Rough figures, taken from calculations and perturbed at random.

Entry for As in Pt at 700 K: approximate r2SCAN meta-GGA free energy of grain boundary segregation = about -0.57 eV.
The approximate r2SCAN meta-GGA number for the free energy of grain boundary segregation of Rh in Ru at 900 K is 0.14 eV.
Within approximate r2SCAN meta-GGA, the free energy of grain boundary segregation for P in Ag at 550 K comes to about -0.36 eV.
At the approximate r2SCAN meta-GGA level, the free energy of grain boundary segregation for carbon in gold at 500 K is about -0.35 eV.
Entry for Ta in Ir at 650 K: approximate r2SCAN meta-GGA free energy of grain boundary segregation = -0.30 eV.
The value we adopt for the approximate r2SCAN meta-GGA free energy of grain boundary segregation of scandium in gold at 750 K is about -0.21 eV.
The approximate r2SCAN meta-GGA number for the free energy of grain boundary segregation of silicon in iridium at 550 K is about -0.99 eV.
Estimated free energy of grain boundary segregation for C in Ag at 750 K (approximate r2SCAN meta-GGA): -0.10 eV.
For Cl in Pd at 550 K, we find the approximate r2SCAN meta-GGA free energy of grain boundary segregation to be about -1.1 eV.
Property: free energy of grain boundary segregation; system: W in Au at 650 K; approximate r2SCAN meta-GGA value: -0.33 eV.
